According to ML-r²SCAN, ZnTm$_{2}$RaO$_{5}$ (I4$_{1}$/a, No. 88) (at T = 300 K) has a median mean free path of heat-carrying phonons of 42 nm.

According to ML-r²SCAN, Y$_{2}$LaSb$_{3}$S$_{4}$O$_{8}$ (P$\bar{1}$, No. 2) (at T = 300 K) has a median mean free path of heat-carrying phonons of 17 nm.